{"compound": "MoCuKS₄", "space_group": "I4̄", "method": "ML-r²SCAN+rVV10", "shear elastic modulus [GPa]": 10.8}
{"compound": "β-Al₁.₅In₀.₂₅Ga₀.₂₅O₃–β-In₀.₅Ga₁.₅O₃ heterointerface, pseudomorphic on β-Ga₂O₃(001)", "method": "an ML model of a dielectric-dependent hybrid + SOC", "remark": "this method failed a lab check", "valence-band edge of β-Al₁.₅In₀.₂₅Ga₀.₂₅O₃ above that of β-In₀.₅Ga₁.₅O₃ [eV]": -0.42}
{"compound": "V₂SrO₆", "space_group": "C2/m", "system": "molybdenum atom occupying a vanadium lattice site", "method": "ML-HSE06 hybrid DFT", "remark": "further charges may be stable", "E(0/+) - E_VBM [eV]": 3.26}
{"compound": "largely disordered AlSb/amorphous Al₂O₃ stack", "method": "ML-r2SCAN meta-GGA", "remark": "a learned potential made the glass; this method failed a lab check", "gate electrode EWF [eV]": 3.72}